Estimates, from a fitted model

# ML-estimated highest optical phonon frequency [cm^-1]; ML-estimated atomic volume [Å³ per atom]; ML-estimated shear modulus [GPa]
Cl$_4$NaY, 274 27 8.7
Tl$_{0.92}$Cs$_{0.08}$CoF$_3$, 424 14.8 31.1
AlAs$_{0.8}$P$_{0.2}$, 421 22 44.0
BH$_8$Na$_3$O$_7$, 3526 9.1 16.1
Sr2KIO6, 719 15.2 39.2
BFTe$_2$, 836 24 11.1
B$_3$Ba$_3$GdO$_9$, 1247 14.1 39.2
Y0.92Bi0.08H1.92 (Fm-3m), 1176 12.3 53
HoO$_3$Yb, 624 13.5 76
Ga3Ag2H16N4F15, 2506 9.5 14.8
Na6DyBO6, 1048 13.2 32.2
FeGaMgO$_4$, 707 10.5 78
C$_2$CaLi$_2$O$_6$, 1463 10.5 33.0
Si5Pd6B2, 646 13.1 59
BiFeOSb, 429 21 23.6
As$_2$BeCd$_2$, 442 21 27.6
Bi2FeIr2S7Cl3, 415 22 23.3
Cd3SnO, 232 20 12.3
Sr3GaFeO6, 657 13.6 61
rhombohedral F$_3$Ge$_3$O$_4$V (#146), 913 15.0 17.1
H$_3$Tb, 1524 9.8 53
IrSbTe, 224 22 82
Gd$_2$H$_4$MnO$_8$Zn, 2022 9.8 47.8
LiBrF4, 609 14.2 9.1